Predictions of a model fitted to DFT:

When a crystalline Hf3TaC4 electrode on Al2O3, interfacial oxygen 7 nm⁻² is calculated with ML-r²SCAN (remark: a learned potential made the glass), the work per unit area to separate the interface without relaxation is 1.80 J/m^2. We ran ML-r²SCAN on WZr on amorphous ZrO2 (remark: a learned potential made the glass) and found that its work per unit area to separate the interface without relaxation is 3.81 J/m^2.